# Machine-learning estimates for possibly hypothetical materials (not first-principles results)

ML-r2SCAN+rVV10 run on Ag4 Mg2 Pb1 Se8 Sn1 (P-4), (120) surface finished: surface energy σ = 0.48 J/m2
ML-HSE06 on a learned potential's paths run on Ga7 In1 P8 (F-43m), In_{i} migration, ion charge: 3, path: the easiest finished: migration barrier = 0.91 eV
ML-HSE06 run on B15 H9 N1 (Fdd2) finished: estimated VBM–CBM gap = 3.52 eV
ML-r²SCAN run on largely disordered CdPt in contact with amorphous HfO2 (remark: a learned potential made the glass; this method failed a lab check) finished: EWF = 4.54 eV